# A fitted model's guesses for possibly hypothetical materials (not simulated directly)

With ML-r2SCAN with HSE06 band edges, we obtain for C replacing Si (C<sub>Si</sub>) in β-Lu<sub>2</sub>Si<sub>2</sub>O<sub>7</sub> (remark: further charges may be stable) a (0/−) level's depth below the conduction band minimum of 1.29 eV.
Calculations on H on O's site in SrGa2Ge2O8 in P21/c with ML-DD-RSH-CAM (remark: further charges may be stable) yield a (0/−) level's depth below the conduction band minimum of 1.78 eV.
Calculations on Li replacing Zn (Li<sub>Zn</sub>) in orthorhombic Be<sub>2</sub>ZnO<sub>3</sub> in Pnma, orthorhombic with ML-DD-RSH-CAM (remark: further charges may be stable) yield a (0/−) level's depth below the conduction band minimum of 5.15 eV.
With ML-DD-RSH-CAM, we obtain for the N vacancy (V<sub>N</sub>) in monoclinic Y<sub>3</sub>NS<sub>3</sub> in P2<sub>1</sub>/c, monoclinic (remark: further charges may be stable) a (0/−) level's depth below the conduction band minimum of 0.10 eV.
Calculations on N on Y's site in Mg2YPN4 in Pmn21 with ML-r2SCAN with HSE06 band edges (remark: further charges may be stable) yield a (0/−) level's depth below the conduction band minimum of 2.12 eV.
With ML-DD-RSH-CAM, we obtain for N on S's site in Li3CeY2S6 in C2/m (remark: further charges may be stable) a (0/−) level's depth below the conduction band minimum of 1.91 eV.
With ML-DFT-HSE06, we obtain for a F interstitial (F<sub>i</sub>) in orthorhombic PH<sub>4</sub>CsF<sub>2</sub> in Pnma, orthorhombic (remark: further charges may be stable) a (0/−) level's depth below the conduction band minimum of 4.61 eV.
Calculations on N replacing Se (N<sub>Se</sub>) in tetragonal Al<sub>2</sub>GeSe in I-42d, tetragonal with ML-r2SCAN with HSE06 band edges (remark: further charges may be stable) yield a (0/−) level's depth below the conduction band minimum of 1.77 eV.
With ML-r2SCAN+rVV10 with HSE06 band edges, we obtain for Pb replacing In (Pb<sub>In</sub>) in rhombohedral In<sub>2</sub>S<sub>3</sub> in R-3m, rhombohedral (remark: further charges may be stable) a (0/−) level's depth below the conduction band minimum of 0.55 eV.
Calculations on Cr on Sc's site in BiScTe3 in R3m with ML-r2SCAN+rVV10 with HSE06 band edges (remark: further charges may be stable) yield a (0/−) level's depth below the conduction band minimum of 0.91 eV.
With ML-r2SCAN with HSE06 band edges, we obtain for Nb replacing Hf (Nb<sub>Hf</sub>) in monoclinic KHfTe<sub>2</sub>F in P2<sub>1</sub>/m, monoclinic (remark: further charges may be stable) a (0/−) level's depth below the conduction band minimum of 0.19 eV.
Calculations on N replacing O (N<sub>O</sub>) in monoclinic KS<sub>2</sub>O<sub>3</sub> in Cc, monoclinic with ML-DFT-HSE06 (remark: further charges may be stable) yield a (0/−) level's depth below the conduction band minimum of 2.96 eV.